# Machine-learning estimates for known or invented materials

[ML-r2SCAN meta-GGA] Ta4Nb3Mg6 (R-3m): elastic shear modulus = 43.9 GPa
[ML-HSE06 hybrid DFT] SnSi2P4 (I-42m), Si on P's site (remark: further charges may be stable): trap level Et − Ev (0/+) = 0.32 eV